These calculated values have been blurred a little, so none is exact

With approximate HSE06, we obtain for the La_Hf-N_O complex in monoclinic HfO2 (P21/c) (remark: La_Hf–N_O(+5) may not be converged; N_O(+5) may not be converged) a binding energy of the complex formed via La_Hf(0) + N_O(+5) → La_Hf–N_O(+5) of 0.93 eV.